Output of a DFT surrogate for possibly hypothetical materials (not simulated directly):

compound & method & remark & work of separation W_sep [J/m²] \\
\hline
Nb-terminated Nb₂AlC(0001) covered by Mo(110) & ML-r2SCAN+rVV10 & this method failed a lab check & 5.4 \\
N-terminated tungsten carbide-type TaN(0001) covered by Nb(110) & ML-r2SCAN+rVV10 & this method failed a lab check & 6.3 \\
C-terminated W₂C(110) covered by Ir(111) & ML-r2SCAN+rVV10 & this method failed a lab check & 4.0 \\
Mo-terminated Mo₂B(001) covered by Ni(001) & ML-r2SCAN+rVV10 & this method failed a lab check & 5.4 \\
Pd(001) on Ti-ended Ti2SnC(0001) (211 MAX structure) & ML-r2SCAN+rVV10 & this method failed a lab check & 5.8 \\
MgTiO₃(0001) covered by TiN(001) & ML-r2SCAN+rVV10 & this method failed a lab check & 0.9 \\
TeO₂(101) covered by CoAl(110) & ML-r2SCAN+rVV10 & this method failed a lab check & 1.5 \\
B-terminated Ta₂B(001) covered by Ag(001) & ML-r2SCAN+rVV10 & this method failed a lab check & 2.6 \\
HfSi₂(101) covered by Pd(001) & ML-r2SCAN+rVV10 & this method failed a lab check & 4.5 \\
TaB(101) covered by Zn(0001) & ML-r2SCAN+rVV10 & this method failed a lab check & 2.7 \\
B-terminated Mo₂B(001) covered by Tl(0001) & ML-r2SCAN+rVV10 & this method failed a lab check & 1.5 \\
Ni(001) on Ta3N5(110) (pseudobrookite structure) & ML-r2SCAN+rVV10 & this method failed a lab check & 2.4 \\
BaSO₄(001) covered by Pb(111) & ML-r2SCAN+rVV10 & this method failed a lab check & 0.3 \\
TaB(101) covered by Pd(111) & ML-r2SCAN+rVV10 & this method failed a lab check & 4.5 \\
Sr(111) on SiO2(001) (α-cristobalite structure) & ML-r2SCAN+rVV10 & this method failed a lab check & 2.5 \\
MoSi-terminated Mo₅Si₃(110) covered by Os(0001) & ML-r2SCAN+rVV10 & this method failed a lab check & 5.2 \\